Neither calculated nor measured, every value below is a machine-learned model's estimate of what the named method would find. Some random noise has been added.

Based on ML-estimated HSE06, the E_bind for neutral defects (positive if bound) for a Sc–Br defect pair (Sc_Si–Br_Si) in diamond cubic silicon is estimated at 2.79 eV.
Estimated impurity-modified work of separation for the Ag (001)/Pd2Si (11-21) junction incorporating 0.90 ML of F (remark: this method has passed no lab check, and failed one on pairs that react) (ML-estimated r2SCAN+rVV10): 0.85 J/m2.
The entry for the Ga_Mo-As_S associate in 2H-moly disulfide (P63/mmc) records the ML-estimated HSE06 complex binding energy (neutral pair from neutral constituents, positive = bound) as -0.1 eV.
Checked the ML-estimated r2SCAN+rVV10 relaxed work of adhesion for the RuAl (110)-on-NaCl (110) interface carrying F at 2/3 monolayer coverage (remark: this method failed a lab check: a work of adhesion's change between two substrates) and got 0.4 J/m2.
With exchange and correlation described by ML-estimated r2SCAN, the segregation energy (negative when the best interface site is more stable than a site inside the semiconductor) for N on the Ge sublattice at the interface of Zr2Rh (relaxed from COD 1524522) on Ge (111) (remark: an idealized interface) is -3.1 eV.
Next is the Ni/SiGe (110) heterointerface hosting Ga substituting for Si (remark: an idealized interface), where ML-estimated r2SCAN puts the segregation energy per atom (most stable interface position minus a position inside the semiconductor) at -0.7 eV.
ML-estimated HSE06 | a defect pair in MoSe2 monolayer with substitutional Cr on the Mo site next to the V_Mo defect | pairing energy (isolated neutral defects minus neutral pair, positive if bound) | about 0.8 eV
